a-HfO2/largely disordered AuRu interface
functional: ML-DFT-r2SCAN
remark: a learned potential made the glass
unrelaxed work of separation: 1.11 J/m²

GaN(10-10) (P6_3mc) covered by LaRu2(111) (Fd-3m)
functional: ML-r²SCAN+rVV10 with HSE06 band edges
remark: this method failed a lab check
electron barrier: 1.17 eV

amorphous Bi27Si16As5Se26S26
functional: ML-r²SCAN+D3
remark: a learned potential made the glass
predicted gap without tail states: 1.81 eV

glassy Mg0.61Si0.3Sr0.09O1.3
functional: ML-DFT-HSE06
remark: a learned potential made the glass
predicted gap with tail states: 5.09 eV

CaMg2Ga2P4 (R-3m)
functional: ML-DFT-r2SCAN
electronic permittivity by r2SCAN: 8.8

RbKThCl6 (P-31c)
functional: ML-r²SCAN+rVV10
bulk modulus: 14.7 GPa

(001) CaSiAs2 surface (I-42d)
functional: ML-DFT-r2SCAN
surface energy: 0.71 J/m2

Gd4Ni7B6Ir7 (P312)
functional: ML-DFT-r2SCAN
plasma frequency: 2.34 eV

Cu2W3N (P4_132)
functional: ML-DFT-r2SCAN
phonon-limited resistivity at 300 K: 82 μΩ cm

Ga2MgCa3 (P4/mmm)
functional: ML-DFT-r2SCAN
shear modulus: 23.1 GPa

KNbN2 (C2/c), (11-1) surface
functional: ML-DFT-r2SCAN
ionization energy: 3.37 eV

CrCRh6 (P2_1/c), C and Cr on each other's sites, charge: 0
functional: ML-DFT-r2SCAN
energy to exchange two nearby atoms: 3.68 eV

(012) Pd2NbSe3 surface (P2_1/m)
functional: ML-r²SCAN+rVV10
work function: 5.30 eV

interface of In0.375Ga0.625As0.6875Sb0.3125 with InAs, strained to ZnSe0.4375Te0.5625 (001)
functional: ML-HSE06+SOC
remark: this method failed a lab check
electron barrier from the first layer into the second: -0.34 eV

Cd3H8Pd3N8O2 (P2_1/c)
functional: ML-DFT-HSE06
predicted band gap: 2.40 eV

CdTe/CdS0.25Te0.75 on CdTe(110)
functional: ML-HSE06+SOC
remark: this method failed a lab check
hole barrier from the first layer into the second: 0.07 eV